Surrogate-model predictions for possibly hypothetical materials (not calculations):

We ran ML-r²SCAN+rVV10 with HSE06 band edges on P-3m1 Pr2O3(01-11) on P-1 HfZrO4(101) [baddeleyite (-101)], fit 2 (remark: 4f levels left out) and found that its valence band discontinuity ΔEv (positive if higher in Pr2O3) is 0.31 eV.
When CuSbS2(001) [Pnma] on InGaZnO4(11-20) [R3m] is calculated with ML-r²SCAN+rVV10 with HSE06 band edges, the valence band discontinuity ΔEv (positive if higher in CuSbS2) is 1.82 eV.